Approximate values from a learned model for known or invented materials (not simulated directly).

Crystal	Symmetry	Theory	CBM effective mass [m0]
CaMo$_2$O$_{10}$Te$_2$	Pc, monoclinic	ML-r²SCAN	3.2
CrFe$_3$Ni$_2$O$_{24}$V$_6$	P2$_1$/c, monoclinic	ML-r2SCAN+U	21.8
CeRb$_2$Se$_4$Y	I4$_1$/amd, tetragonal	ML-r2SCAN+rVV10	3.8
Al$_2$Cl$_8$Mn	Pc, monoclinic	ML-r2SCAN+U+rVV10	14.8
Br$_5$Cs$_2$Tl$_3$	C2/m, monoclinic	ML-r2SCAN+rVV10	0.60
RbLiZn2O3	P42/mnm	ML-r²SCAN	0.35
Ra(PF6)2	P-31c	ML-r2SCAN+rVV10	0.62
KH4V2AsO6	P21	ML-r²SCAN	11.4